Neural-network predictions for materials that may not exist

K3CsI4 in I4/mmm by ML-r2SCAN+rVV10 -> mean electron mass 0.4 m_e
Cs3ClO5 in Cmcm by ML-r2SCAN -> mean electron mass 0.9 m_e
K4Sr2TiP4 in Cc by ML-r2SCAN+rVV10 -> mean electron mass 2.2 m_e
PbAl2(SeO3)4 in P1 by ML-r2SCAN+U -> mean electron mass 1.7 m_e
PbGdFeTiO6 in Pc by ML-r2SCAN -> mean electron mass 8 m_e
C7H13ClOPdS in P-1 by ML-r2SCAN+rVV10 -> mean electron mass 7 m_e
TlPt2Se3 in P-3m1 by ML-r2SCAN -> mean electron mass 0.3 m_e
Na2Si2O5·10H2O in C2 by ML-r2SCAN+rVV10 -> mean electron mass 0.5 m_e
Cs10Na5Al3In2Sb10 in P2_1/c by ML-r2SCAN+rVV10 -> mean electron mass 0.9 m_e
C10H12ZrN2O8S2 in P2_1/c by ML-r2SCAN+rVV10 -> mean electron mass 6 m_e
KS2ICl2 in P2_1/m by ML-r2SCAN+rVV10 -> mean electron mass 1.2 m_e
BeHgS2 in P1 by ML-r2SCAN+rVV10 -> mean electron mass 0.27 m_e
PrZrCl7 in C2/m by ML-r2SCAN+rVV10 -> mean electron mass 3 m_e
ZnScInS4 in Imma by ML-r2SCAN -> mean electron mass 0.3 m_e
PbGeO4 in Pbcn by ML-r2SCAN -> mean electron mass 0.17 m_e
As2Te2S in R-3m by ML-r2SCAN, over all directions -> mean electron mass 0.14 m_e
Sr2Ti11O24 in P1 by ML-r2SCAN -> mean electron mass 8 m_e
Na2NbF6 in P42/mnm by ML-r2SCAN -> mean electron mass 37 m_e
BaZnSe2 in Pmc2_1 by ML-r2SCAN+rVV10 -> mean electron mass 0.3 m_e
Rb3Ta2NbI6Br6O3 in C2/m by ML-r2SCAN+rVV10 -> mean electron mass 2.6 m_e
NaMgRhH6 in P-31c by ML-r2SCAN -> mean electron mass 0.7 m_e
Li2La8Cr5Ti5O30 in P-1 by ML-r2SCAN+U -> mean electron mass 3 m_e
Ge(NH3)2F4 in P21/c by ML-r2SCAN+rVV10 -> mean electron mass 0.6 m_e
Pr(SO4)(OH) in P2_1/c by ML-r2SCAN -> mean electron mass 3 m_e
Ag2Al2SeS3 in C2 by ML-r2SCAN -> mean electron mass 0.24 m_e
K2Re2SO7 in P2_1/c by ML-r2SCAN+rVV10 -> mean electron mass 17 m_e
MgB2O4 in C2/m by ML-r2SCAN -> mean electron mass 0.6 m_e
In2Ru3Br5Cl13 in P-1 by ML-r2SCAN+rVV10 -> mean electron mass 17 m_e
PdSi23O48 in C2 by ML-r2SCAN -> mean electron mass 25 m_e
LiBaP3O6N3H3 in C2/m by ML-r2SCAN -> mean electron mass 0.5 m_e
BrN2O2F in P2_1/c by ML-r2SCAN+rVV10 -> mean electron mass 4 m_e
FrAl5S8 in C2/m by ML-r2SCAN -> mean electron mass 0.6 m_e